compound	space group	functional	root-mean-square Fermi velocity [×10⁵ m/s]
Ti₆C₃O₂Si	C2/m	ML-r2SCAN	3.36
BaZn	R3̄m	ML-r2SCAN+rVV10	3.88
MnCo₄Os	Cmmm	ML-r2SCAN	3.60
SrPdCuAl	R3m	ML-r2SCAN	8.1
ScNbRu₂	P4/mmm	ML-r2SCAN	6.42
Sc₁₈Ga₃Te₁₀Au₅	P2₁	ML-r2SCAN+rVV10	2.08
Ti₅Al₃Fe₂₀Ge₂	Cm	ML-r2SCAN	2.42
Rh2GaB	P-3m1	ML-r2SCAN	5.64
V₃MoC₄	I4₁/amd	ML-r2SCAN	4.29
Sc₅Bi₂	Cmcm	ML-r2SCAN+rVV10	2.34
BaPd₅Bi₃	Cmcm	ML-r2SCAN	4.14
MgYIn6	Pmm2	ML-r2SCAN	7.9